Estimated by a model fitted to DFT

We ran estimated HSE06 on sodium migration by the vacancy mechanism in SiC in P63mc (4H, on C's site, paired with a vacancy of C, charge +1) and found that its migration barrier is 4.87 eV.